These notes report only estimates from a machine-learned model of what the named methods would give, not calculations or measurements. Some random noise has been added.

With the ML-DFT-r2SCAN functional, the segregation energy (energy change on moving the dopant from inside the semiconductor to its most stable interface site) for interstitial Mo at the boundary between Si(001) and a film of a-HfTiO4 (remark: an idealized interface; a learned potential made the glass) works out to 0.0 eV.
Checked the ML-DFT-r2SCAN segregation energy (minimum dopant energy over interface sites minus its energy within the semiconductor) for Fe at an interstitial site at the Si(111) face beneath a layer of Ni3Sb (remark: an idealized interface) and got -1.5 eV.
The ML-DFT-r2SCAN data give the segregation energy (final minus initial energy as the dopant leaves the semiconductor interior for the best interface site) for the Mg_Si substitutional defect at the RhSb (relaxed from COD 9009911)/Si(001) interface (remark: an idealized interface) as about -2.80 eV.
The table lists the ML-DFT-r2SCAN segregation energy (minimum dopant energy over interface sites minus its energy within the semiconductor) for an extra Pd atom between lattice sites at an interface site in the Nb3Pt/Si(110) stack (remark: an idealized interface) as -1.78 eV.
ML-DFT-r2SCAN | the S_i defect located at the Ge(111)/Y (hcp) boundary (remark: an idealized interface) | dopant segregation energy | -4.6 eV
The ML-DFT-r2SCAN result for the energy of segregation (dopant at the optimal interface site minus dopant in the semiconductor) of an interstitial W atom where a-La0.8Si0.2O1.6 meets Si(001) (remark: an idealized interface; a learned potential made the glass) is -0.50 eV.
ML-DFT-r2SCAN interface segregation energy for the Cr/Ge(111) heterointerface hosting Se on the Ge sublattice (remark: an idealized interface): -1.7 eV.
The entry for an extra Na atom between lattice sites placed at the VCoSi (relaxed from COD 8102916)-on-Si(111) interface (remark: an idealized interface) records the ML-DFT-r2SCAN interfacial dopant segregation energy as -1.3 eV.
With ML-DFT-r2SCAN, the segregation energy (final minus initial energy as the dopant leaves the semiconductor interior for the best interface site) for a single Cu interstitial located at the Si(001)/VGe2 boundary (remark: an idealized interface) is -1.6 eV.
Method: ML-DFT-r2SCAN; property: dopant segregation energy (positive if the dopant prefers the semiconductor interior to every interface site); structure: the Sc (hcp)/Ge(110) heterointerface hosting substitutional Bi (remark: an idealized interface); value: -0.7 eV.
For S substituting for Ge at the plane of contact between Cu and Ge(001) (remark: an idealized interface), ML-DFT-r2SCAN gives the dopant segregation energy (positive if the dopant prefers the semiconductor interior to every interface site) as -2.4 eV.
Within the ML-DFT-r2SCAN approximation, the interfacial segregation energy for the YZn3 (relaxed from COD 2106397)/Si(110) heterointerface hosting an interstitial Al atom (remark: an idealized interface) takes the value -2.08 eV.
Within the ML-DFT-r2SCAN approximation, the segregation energy (negative when the best interface site is more stable than a site inside the semiconductor) for an interstitial F atom at the buried interface of WNi4-covered Si(111) (remark: an idealized interface) takes the value -1.7 eV.
The ML-DFT-r2SCAN data give the interfacial segregation energy for one Na atom in an interstitial position at the junction of V3Ge and SiGe(110) (remark: an idealized interface) as about -0.29 eV.
We report the ML-DFT-r2SCAN interfacial segregation energy (energy at the preferred interface site, taking the semiconductor interior as zero) for the C_Si substitutional defect at the Si(001) face beneath a layer of BeAu (remark: an idealized interface) as -0.3 eV.
The table lists the ML-DFT-r2SCAN solute segregation energy (energy with the dopant at its preferred interface site less that with it in the semiconductor) for N on the Ge sublattice placed at the a-Sc0.9Si0.1O1.55-on-Ge(001) interface (remark: an idealized interface; a learned potential made the glass) as -1.58 eV.
